ML-r2SCAN+rVV10 with HSE06 band edges predicts that a CoSi$_2$(111) contact to GeSe monolayer (remark: this method failed a lab check) has an electron barrier height of 1.16 eV. ML-r2SCAN+rVV10 with HSE06 band edges predicts that monolayer SnSe on As(01-12) (remark: this method failed a lab check) has an electron barrier height of 1.02 eV. ML-r2SCAN+rVV10 with HSE06 band edges predicts that monolayer MoTe2 on Pb(110) (remark: this method failed a lab check) has an electron barrier height of 0.42 eV. ML-r2SCAN+rVV10 with HSE06 band edges gives a Bi(01-12) contact to ZrNCl monolayer (remark: this method failed a lab check) an electron barrier height of 0.19 eV. ML-r2SCAN+rVV10 with HSE06 band edges gives monolayer HfS2 on ZrSiSe (remark: this method failed a lab check) an electron barrier height of 0.29 eV. ML-r2SCAN+rVV10 with HSE06 band edges gives a Cu(100) contact to SnO monolayer (remark: this method failed a lab check) an electron barrier height of 1.59 eV. ML-r2SCAN+rVV10 with HSE06 band edges gives a Sn(101) contact to MoTe$_2$ monolayer (remark: this method failed a lab check) an electron barrier height of 0.57 eV. ML-r2SCAN+rVV10 with HSE06 band edges predicts that a 1T-TaS$_2$ contact to SnO monolayer (remark: this method failed a lab check) has an electron barrier height of 2.81 eV. ML-r2SCAN+rVV10 with HSE06 band edges predicts that a ZrTe$_2$ contact to TiS$_3$ monolayer (remark: this method failed a lab check) has an electron barrier height of 0.42 eV. ML-r2SCAN+rVV10 with HSE06 band edges gives a TiTe$_2$ contact to SnSe monolayer (remark: this method failed a lab check) an electron barrier height of 1.42 eV. ML-r2SCAN+rVV10 with HSE06 band edges predicts that a Cu(100) contact to MoSe$_2$ monolayer (remark: this method failed a lab check) has an electron barrier height of 0.67 eV. ML-r2SCAN+rVV10 with HSE06 band edges gives a Pd(110) contact to MoS$_2$ monolayer (remark: this method failed a lab check) an electron barrier height of 0.91 eV. ML-r2SCAN+rVV10 with HSE06 band edges gives an Ag(100) contact to ZrS$_3$ monolayer (remark: this method failed a lab check) an electron barrier height of 0.09 eV. ML-r2SCAN+rVV10 with HSE06 band edges gives a TiTe$_2$ contact to Bi$_2$Te$_3$ monolayer (remark: this method failed a lab check) an electron barrier height of -0.08 eV. ML-r2SCAN+rVV10 with HSE06 band edges gives monolayer PbI2 on Pt3Sn(111) (remark: this method failed a lab check) an electron barrier height of 0.56 eV. ML-r2SCAN+rVV10 with HSE06 band edges predicts that monolayer BiOBr on Ti2CCl2 (remark: this method failed a lab check) has an electron barrier height of -0.09 eV. ML-r2SCAN+rVV10 with HSE06 band edges gives a HfTe$_2$ contact to PbI$_2$ monolayer (remark: this method failed a lab check) an electron barrier height of 0.64 eV. ML-r2SCAN+rVV10 with HSE06 band edges gives a Ti$_3$C$_2$Cl$_2$ contact to MoSSe monolayer (S side down) (remark: this method failed a lab check) an electron barrier height of 0.31 eV. ML-r2SCAN+rVV10 with HSE06 band edges predicts that a RhTe$_2$ contact to WSSe monolayer (S side down) (remark: this method failed a lab check) has an electron barrier height of 0.88 eV. ML-r2SCAN+rVV10 with HSE06 band edges predicts that a Pd(111) contact to Bi$_2$Te$_3$ monolayer (remark: this method failed a lab check) has an electron barrier height of -0.41 eV. ML-r2SCAN+rVV10 with HSE06 band edges gives a Cd(10-10) contact to Bi$_2$Se$_3$ monolayer (remark: this method failed a lab check) an electron barrier height of -0.84 eV. ML-r2SCAN+rVV10 with HSE06 band edges predicts that an Ir(100) contact to MoSi$_2$N$_4$ monolayer (remark: this method failed a lab check) has an electron barrier height of 1.28 eV. ML-r2SCAN+rVV10 with HSE06 band edges gives monolayer phosphorene on Tl(10-10) (remark: this method failed a lab check) an electron barrier height of 0.31 eV. ML-r2SCAN+rVV10 with HSE06 band edges gives a Ti(11-20) contact to BiOI monolayer (remark: this method failed a lab check) an electron barrier height of -0.70 eV.